{"formula": "Rb3Th2Tl3SnSe11", "sg": "C2/m", "xc": "ML-r2SCAN+rVV10", "estimated band gap [eV]": 0.43}
{"formula": "ThGaSi2", "sg": "P-6m2", "xc": "ML-r2SCAN", "estimated band gap [eV]": 0.00}
{"formula": "K3AmF8", "sg": "C2/m", "xc": "ML-r2SCAN", "estimated band gap [eV]": 0.94}
{"formula": "Sr4Nb3V2Au5O16", "sg": "P1", "xc": "ML-r2SCAN+U", "estimated band gap [eV]": 0.17}